Estimates for ideal, clean interfaces

formula  theory  remark  result
CsCl-type TmTl(111)/cubic InSb(111)A junction  ML-estimated r2SCAN+rVV10  this method failed a lab check: work of separation  separation work 1.8 J/m2
cubic Mo<sub>3</sub>Ga(111)/InSe(0001) [P6<sub>3</sub>/mmc] junction  ML-estimated r2SCAN+rVV10  this method failed a lab check: work of separation  separation work 1.52 J/m2
P63mc Ru7B3(0001) on P63/mmc Tl(0001)  ML-estimated r2SCAN+rVV10  -  separation work 2.68 J/m2
Pt3Sn(111) on CaO(001) (rock salt structure)  ML-estimated r2SCAN+rVV10  this method failed a lab check: a work of adhesion's change between two substrates  ideal work of separation (W<sub>sep</sub>) 0.96 J/m2